MgC2S2O6F6 (R-3)
functional: ML-r2SCAN+rVV10
mass density: 2.43 g/cc

Na2CuAl4Si2 (I4/mmm)
functional: ML-r²SCAN
mass density: 2.64 g/cc

Ba2Au6InAl (C2/m)
functional: ML-r²SCAN
mass density: 10.3 g/cc

Pd6ScMn (#129)
functional: ML-r²SCAN
mass density: 10.0 g/cc